Predictions of a model fitted to DFT for known or invented materials

Formula & Functional & Remark & Result \\
\hline
In0.625Al0.375As0.625Sb0.375/InAs on InP(001) & ML-HSE06+SOC & this method failed a lab check & E$_{c}$(InAs) - E$_{c}$(In$_{0.625}$Al$_{0.375}$As$_{0.625}$Sb$_{0.375}$) -0.70 eV \\
In$_{x}$Al$_{1-x}$P (x = 0.75)/In$_{0.5}$Al$_{0.5}$As$_{0.6875}$P$_{0.3125}$ heterojunction (substrate: GaAs(001)) & ML-HSE06+SOC & this method failed a lab check & E$_{c}$(In$_{0.5}$Al$_{0.5}$As$_{0.6875}$P$_{0.3125}$) - E$_{c}$(In$_{0.75}$Al$_{0.25}$P) 0.03 eV \\
In$_{x}$Ga$_{1-x}$As (x = 0.625)/In$_{0.625}$Ga$_{0.375}$As$_{0.5625}$Sb$_{0.4375}$ heterojunction (substrate: GaSb(110)) & ML-HSE06+SOC & this method failed a lab check & E$_{c}$(In$_{0.625}$Ga$_{0.375}$As$_{0.5625}$Sb$_{0.4375}$) - E$_{c}$(In$_{0.625}$Ga$_{0.375}$As) 0.40 eV \\
In$_{0.1875}$Ga$_{0.8125}$As$_{0.0625}$Sb$_{0.9375}$/In$_{x}$Ga$_{1-x}$As (x = 0.25) heterojunction (substrate: InP(001)) & ML-HSE06+SOC & this method failed a lab check & E$_{c}$(In$_{0.25}$Ga$_{0.75}$As) - E$_{c}$(In$_{0.1875}$Ga$_{0.8125}$As$_{0.0625}$Sb$_{0.9375}$) -0.64 eV \\
Al0.5625Ga0.4375N/ZnO on Al0.0625Ga0.9375N(0001) & ML-HSE06+SOC & this method failed a lab check & E$_{c}$(ZnO) - E$_{c}$(Al$_{0.5625}$Ga$_{0.4375}$N) -1.07 eV \\
Al0.1875Ga0.8125As0.25Sb0.75/GaSb on Ge(110) & ML-HSE06+SOC & this method failed a lab check & E$_{c}$(GaSb) - E$_{c}$(Al$_{0.1875}$Ga$_{0.8125}$As$_{0.25}$Sb$_{0.75}$) -0.01 eV \\
InP/In0.9375Ga0.0625As on In0.9375Ga0.0625As(110) & ML-HSE06+SOC & this method failed a lab check & E$_{c}$(In$_{0.9375}$Ga$_{0.0625}$As) - E$_{c}$(InP) -0.31 eV \\
Zn$_{x}$Cd$_{1-x}$Te (x = 0.625)/In$_{0.375}$Ga$_{0.625}$As$_{0.375}$Sb$_{0.625}$ heterojunction (substrate: InP(001)) & ML-HSE06+SOC & this method failed a lab check & E$_{c}$(In$_{0.375}$Ga$_{0.625}$As$_{0.375}$Sb$_{0.625}$) - E$_{c}$(Zn$_{0.625}$Cd$_{0.375}$Te) -0.73 eV \\
GaAs$_{1-x}$Sb$_{x}$ (x = 0.875)/InAs$_{1-x}$Sb$_{x}$ (x = 0.0625) heterojunction (substrate: GaSb(001)) & ML-HSE06+SOC & this method failed a lab check & E$_{c}$(InAs$_{0.9375}$Sb$_{0.0625}$) - E$_{c}$(GaAs$_{0.125}$Sb$_{0.875}$) -0.71 eV \\
zinc selenide/Hg$_{x}$Zn$_{1-x}$S (x = 0.3125) heterojunction (substrate: GaAs(001)) & ML-HSE06+SOC & this method failed a lab check & E$_{c}$(Hg$_{0.3125}$Zn$_{0.6875}$S) - E$_{c}$(ZnSe) -0.65 eV \\
GaAs0.125Sb0.875/ZnS0.875Te0.125 on InP(001) & ML-HSE06+SOC & this method failed a lab check & E$_{c}$(ZnS$_{0.875}$Te$_{0.125}$) - E$_{c}$(GaAs$_{0.125}$Sb$_{0.875}$) -0.23 eV \\
MgSe/ZnS0.4375Se0.5625 on MgSe(110) & ML-HSE06+SOC & this method failed a lab check & E$_{c}$(ZnS$_{0.4375}$Se$_{0.5625}$) - E$_{c}$(MgSe) -0.76 eV \\
In$_{x}$Al$_{1-x}$N (x = 0.0625)/Al$_{x}$Ga$_{1-x}$N (x = 0.875) heterojunction (substrate: Al$_{0.375}$Ga$_{0.625}$N(10$\bar{1}$0)) & ML-HSE06+SOC & this method failed a lab check & E$_{c}$(Al$_{0.875}$Ga$_{0.125}$N) - E$_{c}$(In$_{0.0625}$Al$_{0.9375}$N) 0.17 eV \\
AlAs$_{1-x}$P$_{x}$ (x = 0.625)/Al$_{x}$Ga$_{1-x}$As (x = 0.5) heterojunction (substrate: GaAs$_{0.875}$P$_{0.125}$(001)) & ML-HSE06+SOC & this method failed a lab check & E$_{c}$(Al$_{0.5}$Ga$_{0.5}$As) - E$_{c}$(AlAs$_{0.375}$P$_{0.625}$) 0.54 eV \\
gallium arsenide/Al$_{0.875}$Ga$_{0.125}$As$_{0.4375}$P$_{0.5625}$ heterojunction (substrate: ZnSe(001)) & ML-HSE06+SOC & this method failed a lab check & E$_{c}$(Al$_{0.875}$Ga$_{0.125}$As$_{0.4375}$P$_{0.5625}$) - E$_{c}$(GaAs) -0.11 eV \\
In$_{0.1875}$Al$_{0.125}$Ga$_{0.6875}$As/Zn$_{0.5}$Mg$_{0.5}$S$_{0.5}$Se$_{0.5}$ heterojunction (substrate: AlAs$_{0.4375}$P$_{0.5625}$(001)) & ML-HSE06+SOC & this method failed a lab check & E$_{c}$(Zn$_{0.5}$Mg$_{0.5}$S$_{0.5}$Se$_{0.5}$) - E$_{c}$(In$_{0.1875}$Al$_{0.125}$Ga$_{0.6875}$As) 0.23 eV \\
Al$_{x}$Ga$_{1-x}$P (x = 0.25)/gallium arsenide heterojunction (substrate: GaAs(001)) & ML-HSE06+SOC & this method failed a lab check & E$_{c}$(GaAs) - E$_{c}$(Al$_{0.25}$Ga$_{0.75}$P) 0.03 eV \\
AlAs$_{1-x}$P$_{x}$ (x = 0.3125)/In$_{x}$Ga$_{1-x}$As (x = 0.1875) heterojunction (substrate: AlP(110)) & ML-HSE06+SOC & this method failed a lab check & E$_{c}$(In$_{0.1875}$Ga$_{0.8125}$As) - E$_{c}$(AlAs$_{0.6875}$P$_{0.3125}$) 0.17 eV \\
Hg$_{0.5625}$Zn$_{0.4375}$S$_{0.9375}$Te$_{0.0625}$/InSb$_{1-x}$P$_{x}$ (x = 0.0625) heterojunction (substrate: AlAs$_{0.55}$Sb$_{0.45}$(001)) & ML-HSE06+SOC & this method failed a lab check & E$_{c}$(InSb$_{0.9375}$P$_{0.0625}$) - E$_{c}$(Hg$_{0.5625}$Zn$_{0.4375}$S$_{0.9375}$Te$_{0.0625}$) 0.58 eV \\
AlAs$_{1-x}$Sb$_{x}$ (x = 0.6875)/Al$_{x}$Ga$_{1-x}$Sb (x = 0.25) heterojunction (substrate: AlAs$_{0.5625}$P$_{0.4375}$(001)) & ML-HSE06+SOC & this method failed a lab check & E$_{c}$(Al$_{0.25}$Ga$_{0.75}$Sb) - E$_{c}$(AlAs$_{0.3125}$Sb$_{0.6875}$) 0.18 eV \\
In$_{x}$Al$_{1-x}$Sb (x = 0.1875)/In$_{0.125}$Al$_{0.75}$Ga$_{0.125}$As$_{0.5}$Sb$_{0.5}$ heterojunction (substrate: InP(001)) & ML-HSE06+SOC & this method failed a lab check & E$_{c}$(In$_{0.125}$Al$_{0.75}$Ga$_{0.125}$As$_{0.5}$Sb$_{0.5}$) - E$_{c}$(In$_{0.1875}$Al$_{0.8125}$Sb) 0.15 eV \\
GaAs0.0625Sb0.9375/Al0.25Ga0.75As0.3125Sb0.6875 on GaSb(001) & ML-HSE06+SOC & this method failed a lab check & E$_{c}$(Al$_{0.25}$Ga$_{0.75}$As$_{0.3125}$Sb$_{0.6875}$) - E$_{c}$(GaAs$_{0.0625}$Sb$_{0.9375}$) -0.01 eV \\
Al$_{x}$Ga$_{1-x}$Sb (x = 0.5)/In$_{0.4375}$Al$_{0.5625}$As$_{0.875}$Sb$_{0.125}$ heterojunction (substrate: InP(001)) & ML-HSE06+SOC & this method failed a lab check & E$_{c}$(In$_{0.4375}$Al$_{0.5625}$As$_{0.875}$Sb$_{0.125}$) - E$_{c}$(Al$_{0.5}$Ga$_{0.5}$Sb) -0.36 eV \\
Ge$_{1-x}$Sn$_{x}$ (x = 0.03125)/Si$_{1-x}$Ge$_{x}$ (x = 0.0625) heterojunction (substrate: GaP(001)) & ML-HSE06+SOC & this method failed a lab check & E$_{c}$(Si$_{0.9375}$Ge$_{0.0625}$) - E$_{c}$(Ge$_{0.96875}$Sn$_{0.03125}$) -0.35 eV \\
Zn$_{0.375}$Cd$_{0.625}$S$_{0.5625}$Se$_{0.4375}$/AlAs$_{1-x}$P$_{x}$ (x = 0.6875) heterojunction (substrate: In$_{0.4375}$Ga$_{0.5625}$As(001)) & ML-HSE06+SOC & this method failed a lab check & E$_{c}$(AlAs$_{0.3125}$P$_{0.6875}$) - E$_{c}$(Zn$_{0.375}$Cd$_{0.625}$S$_{0.5625}$Se$_{0.4375}$) 0.27 eV \\
InP0.9375Sb0.0625/In0.8125Al0.1875As on InP(001) & ML-HSE06+SOC & this method failed a lab check & E$_{c}$(In$_{0.8125}$Al$_{0.1875}$As) - E$_{c}$(InP$_{0.9375}$Sb$_{0.0625}$) -0.14 eV \\
Al$_{x}$Ga$_{1-x}$N (x = 0.8125)/In$_{x}$Al$_{1-x}$N (x = 0.25) heterojunction (substrate: AlN(0001)) & ML-HSE06+SOC & this method failed a lab check & E$_{c}$(In$_{0.25}$Al$_{0.75}$N) - E$_{c}$(Al$_{0.8125}$Ga$_{0.1875}$N) -1.13 eV \\
AlAs$_{1-x}$P$_{x}$ (x = 0.8125)/In$_{x}$Al$_{1-x}$As (x = 0.0625) heterojunction (substrate: GaAs(110)) & ML-HSE06+SOC & this method failed a lab check & E$_{c}$(In$_{0.0625}$Al$_{0.9375}$As) - E$_{c}$(AlAs$_{0.1875}$P$_{0.8125}$) 0.25 eV \\
GaAs$_{1-x}$Sb$_{x}$ (x = 0.25)/Zn$_{0.9375}$Mg$_{0.0625}$S$_{0.3125}$Se$_{0.6875}$ heterojunction (substrate: GaAs(110)) & ML-HSE06+SOC & this method failed a lab check & E$_{c}$(Zn$_{0.9375}$Mg$_{0.0625}$S$_{0.3125}$Se$_{0.6875}$) - E$_{c}$(GaAs$_{0.75}$Sb$_{0.25}$) -0.03 eV \\
gallium arsenide/In$_{0.375}$Al$_{0.625}$As$_{0.4375}$P$_{0.5625}$ heterojunction (substrate: GaP(001)) & ML-HSE06+SOC & this method failed a lab check & E$_{c}$(In$_{0.375}$Al$_{0.625}$As$_{0.4375}$P$_{0.5625}$) - E$_{c}$(GaAs) -0.38 eV \\
MgSe$_{1-x}$Te$_{x}$ (x = 0.9375)/indium antimonide heterojunction (substrate: MgTe(110)) & ML-HSE06+SOC & this method failed a lab check & E$_{c}$(InSb) - E$_{c}$(MgSe$_{0.0625}$Te$_{0.9375}$) -1.18 eV \\
AlAs$_{1-x}$Sb$_{x}$ (x = 0.625)/CdS$_{1-x}$Se$_{x}$ (x = 0.25) heterojunction (substrate: GaAs(110)) & ML-HSE06+SOC & this method failed a lab check & E$_{c}$(CdS$_{0.75}$Se$_{0.25}$) - E$_{c}$(AlAs$_{0.375}$Sb$_{0.625}$) -0.49 eV \\